## YBiGaSbO7 in Imma, No. 74
ML-DD-RSH-CAM with spin-orbit coupling results
predicted band gap: 4.62 eV

## BaMg5As4 in P-3m1, No. 164, K substituting for Ba
ML-HSE06 hybrid DFT results
remark: further charges may be stable
(+1/0) donor level above the valence band: 0.01 eV

## Mn2CoSi in I4/mmm
ML-r2SCAN meta-GGA results
bulk modulus B_0: 157 GPa

## amorphous Si61Ca30P9 oxide
ML-r²SCAN+rVV10 results
remark: a learned potential made the glass
Young's modulus: 64 GPa

## LaGa0.5Lu0.5O3/Sr0.5Ca0.5HfO3 on PbHf0.75Sn0.25O3(001)
an ML model of a dielectric-dependent hybrid + spin-orbit coupling results
remark: this method failed a lab check
valence band offset ΔE_v (positive if lower in Sr0.5Ca0.5HfO3): 0.72 eV

## K10As3P2H25 in I4mm, No. 107
ML-r²SCAN+rVV10 results
average electron effective mass: 0.83 m0

## IrCaTe(130) slab in Fdd2, No. 43
an ML model of the study of adsorption in HSE06 (starting from r²SCAN's structures) results
energy of hydrogen adsorption with the Heyd–Scuseria–Ernzerhof (HSE06) functional: -0.87 eV

## Li2BaMgTe3 in P2_1/m, No. 11
ML-DD-RSH-CAM with spin-orbit coupling results
predicted band gap: 2.88 eV